Estimates, from a fitted model

Columns: ML-estimated highest phonon frequency [cm⁻¹]; ML-estimated enthalpy of formation from the elements [eV/atom]; ML-estimated Debye temperature [K]
FeK4P2: 405 -0.44 211
Y2SrNiO5: 766 -3.10 420
Ga2CuS4: 378 -0.78 306
CrFeO4 (P42/mnm): 869 -1.71 492
Ca11Si2N10: 906 -1.18 478
K3AsH6O7: 2621 -1.48 320
Hf0.78Zr0.22SiO4: 1027 -3.55 628
KNaO: 314 -1.36 369
BeMoAs2: 523 -0.39 430
MgEu2As2: 244 -1.27 250
V2Tl3F9: 588 -2.63 209
MnC5PO5 (Cmcm): 2078 -0.88 303
CoNbTe4 (Pmn21): 264 -0.37 190
Ta2MgO5: 799 -2.97 453
MgScSiH: 890 -0.52 544
Fe2SO6: 1227 -1.61 484
RhCs2C2: 1856 -0.02 168
CuCa2S2Cl2: 383 -1.88 286
BiSeCl: 227 -0.67 149
MgF: 384 -2.74 515
Ca3ScSbO7 (I4mm): 734 -3.07 561
GaBiCdS4: 372 -0.65 221
Co2.7Fe1.3N: 571 -0.08 398
Bi2K3Cl9: 276 -1.56 167
Ca7H12Br2: 1243 -0.92 446
Ag0.9Pt0.1Te4Au: 164 -0.09 173
YbTaCO5: 1336 -2.81 380
LaSeClO3: 756 -2.35 282
KRbGeF7: 634 -2.92 228
K2Br6Pb: 197 -1.28 123
MnAg2GeS4: 395 -0.51 229
SnRbCl3: 196 -1.59 161